Estimates from a network trained on simulations for known or invented materials (not simulated directly)

With ML-r²SCAN, we obtain for Ba3MoN3 [Cmcm] a resistivity times mean free path along worst axis of 280 ×10⁻¹⁶ Ω m².
With ML-r²SCAN, we obtain for tetragonal aluminum cobalt silver oxide (Al3Co4Ag7O20) [#142] a resistivity times mean free path along worst axis of 127 ×10⁻¹⁶ Ω m².
With ML-r²SCAN, we obtain for monoclinic tantalum indium copper germanide (TaInCu12Ge2) [#12] a resistivity times mean free path along worst axis of 19.7 ×10⁻¹⁶ Ω m².
Calculations on hexagonal BaCuPb intermetallic [#194] with ML-r²SCAN yield a resistivity times mean free path along worst axis of 89 ×10⁻¹⁶ Ω m².
Calculations on Rh3Al2Ga [P-3m1] with ML-r²SCAN yield a resistivity times mean free path along worst axis of 17.7 ×10⁻¹⁶ Ω m².
With ML-r²SCAN, we obtain for tetragonal Ba2TiAu4Ga3 intermetallic [#115] a resistivity times mean free path along worst axis of 59 ×10⁻¹⁶ Ω m².
Calculations on AgNbS2 [P63/mmc] with ML-r²SCAN yield a resistivity times mean free path along worst axis of 325 ×10⁻¹⁶ Ω m².
With ML-r²SCAN, we obtain for Ga13Nb3 [P4/mbm] a resistivity times mean free path along worst axis of 28.6 ×10⁻¹⁶ Ω m².
With ML-r²SCAN, we obtain for tetragonal strontium platinum zinc silicide (Sr2Pt4ZnSi3) [#115] a resistivity times mean free path along worst axis of 28.6 ×10⁻¹⁶ Ω m².
Calculations on orthorhombic NbNiTeS [#53] with ML-r²SCAN+rVV10 yield a resistivity times mean free path along worst axis of 127 ×10⁻¹⁶ Ω m².
Calculations on tetragonal YV2Nb intermetallic [#123] with ML-r²SCAN yield a resistivity times mean free path along worst axis of 25.1 ×10⁻¹⁶ Ω m².
With ML-r²SCAN, we obtain for orthorhombic barium palladium indium germanide (Ba2Pd4InGe3) [#51] a resistivity times mean free path along worst axis of 34.0 ×10⁻¹⁶ Ω m².
With ML-r²SCAN, we obtain for LuPt2Ge [Pnma] a resistivity times mean free path along worst axis of 38.9 ×10⁻¹⁶ Ω m².
With ML-r²SCAN, we obtain for Hf5IrCu2 [I4/mcm] a resistivity times mean free path along worst axis of 24.6 ×10⁻¹⁶ Ω m².
Calculations on NiRh2Sb3 [P21/m] with ML-r²SCAN+rVV10 yield a resistivity times mean free path along worst axis of 28.2 ×10⁻¹⁶ Ω m².
With ML-r²SCAN, we obtain for monoclinic MgAuZn3 intermetallic [#11] a resistivity times mean free path along worst axis of 16.3 ×10⁻¹⁶ Ω m².
With ML-r²SCAN, we obtain for trigonal NiPt3Ag2 intermetallic [#164] a resistivity times mean free path along worst axis of 20.5 ×10⁻¹⁶ Ω m².
Calculations on monoclinic yttrium niobium nitride (Y5NbN6) [#12] with ML-r²SCAN yield a resistivity times mean free path along worst axis of 19.8 ×10⁻¹⁶ Ω m².
Calculations on hexagonal Mn3La intermetallic [#194] with ML-r²SCAN yield a resistivity times mean free path along worst axis of 39.3 ×10⁻¹⁶ Ω m².
With ML-r²SCAN, we obtain for Sr2Cu3 [Immm] a resistivity times mean free path along worst axis of 24.5 ×10⁻¹⁶ Ω m².
With ML-r²SCAN, we obtain for tetragonal InPtZn2 intermetallic [#139] a resistivity times mean free path along worst axis of 14.7 ×10⁻¹⁶ Ω m².
With ML-r²SCAN, we obtain for tetragonal tungsten niobium germanide (W4NbGe3) [#140] a resistivity times mean free path along worst axis of 20.9 ×10⁻¹⁶ Ω m².
With ML-r²SCAN, we obtain for tetragonal Sm2ScRh18W3 intermetallic [#123] a resistivity times mean free path along worst axis of 17.0 ×10⁻¹⁶ Ω m².
Calculations on Co6Cu5P [C2/m] with ML-r²SCAN yield a resistivity times mean free path along worst axis of 17.9 ×10⁻¹⁶ Ω m².